Rough figures, taken from calculations and perturbed at random

* monoclinic ZrO₂, aluminum replacing zirconium complexed with nitrogen replacing oxygen: approximate HSE06 hybrid DFT (remark: Al_Zr–N_O(+6) has rearranged away from the named sites; Al_Zr–N_O(+6) may not be converged; Al_Zr–N_O(+4) has rearranged away from the named sites) transition level (+6/+4) below Ec 4.74 eV
* 3C-SiC, silicon vacancy complexed with a silicon vacancy: approximate HSE06 hybrid DFT (remark: v_Si–v_Si(0) can rearrange into a lower defect; v_Si can rearrange into a lower defect) binding energy Eb for neutral pair from neutral constituents (energy released on pairing) -0.01 eV
* α-Al₂O₃ in No. 167, nitrogen replacing oxygen complexed with an aluminum vacancy: approximate HSE06 hybrid DFT (remark: N_O–v_Al can rearrange into a lower defect) acceptor ionization energy (0/−1) 2.35 eV
* monoclinic HfO2 in P21/c, Ba on Hf's site next to Y on Hf's site: approximate HSE06 hybrid DFT (remark: Ba_Hf–Y_Hf(0) has rearranged away from the named sites; the host may rearrange around Ba_Hf–Y_Hf(0); Ba_Hf–Y_Hf(-1) has rearranged away from the named sites; the host may rearrange around Ba_Hf–Y_Hf(-1)) acceptor level (0/−1) below Ec 4.63 eV
* GaN, indium hopping between interstitial positions, +1 charge state: approximate r2SCAN meta-GGA (remark: In r2SCAN a form with the displaced host atom further from the guest, or the host further rearranged, lies up to 0.2 eV below the lowest compact form) migration barrier in the (0 0 1) plane 1.17 eV
* diamond cubic Si in Fd-3m, Au on Si's site next to P on Si's site: approximate HSE06 hybrid DFT binding energy Eb for neutral pair from neutral constituents (energy released on pairing) 1.59 eV